H2MoP2O7 (Pnc2) | ML-r2SCAN+U | ΔH_f -2.0 eV per atom
FeIr6Zn (P4/mmm), (101) surface | ML-r2SCAN | WF 4.8 eV
Zn3TeSe2 (Cc), Te on the Zn site | ML-DD-RSH-CAM (remark: further charges may be stable) | (+/0) defect level above the top of the valence band 1.1 eV
Sn(100)/1L SnO junction | ML-r2SCAN+rVV10 | work per unit area to rigidly separate the interface 0.4 J m⁻²
Ag2Al2GeS6 (Cc) | ML-r2SCAN | static dielectric constant 8
TaZn3 (Imm2) | ML-r2SCAN | ΔH_f -0.1 eV per atom
Mo3Te2Se7Br10 (P-1) | ML-r2SCAN+rVV10 | predicted bandgap energy 1.4 eV
BeCdGe2P4 (I-4) | ML-HSE06+D3 (remark: without LO-TO splitting) | highest Γ-point phonon frequency 527 cm-1
CaZn2Sb2 (P-3m1), C on Sb's site | ML-r2SCAN+rVV10 with HSE06 band edges (remark: further charges may be stable) | acceptor ionization energy (0/−) 0.0 eV
Pt(111) on ZrC(001) (rock salt structure) | ML-r2SCAN+rVV10 (remark: this method failed a lab check) | W_sep 3.5 J m⁻²
AuN3 (I41/amd), (110) surface, from the bulk band edges | ML-HSE06 | ionization potential (IP) 5.7 eV
a-SiO2-SnO2 (43 mol% SnO2, balance SiO2) | ML-r2SCAN with HSE06's shift (remark: a learned potential made the glass; this method failed a lab check) | predicted band gap energy by the Tauc method 3.8 eV
CdGaON (Pca2_1), vanadium substitutional on Ga | ML-r2SCAN with HSE06 band edges (remark: further charges may be stable) | (+/0) defect level above the top of the valence band 1.7 eV
RaLuAgS3 (C2/m) | ML-r2SCAN+rVV10 | ΔH_f -1.8 eV per atom
InP with an a-Si0.6Ti0.4O1.71N0.19 overlayer | ML-r2SCAN with hybrid band edges (remark: a learned potential made the glass; this method failed a lab check) | conduction-band offset ΔE_c (barrier for electrons) 2.2 eV
LiCu7Si4Se12 (R-3) | ML-r2SCAN+rVV10 | modulus of rigidity 25 GPa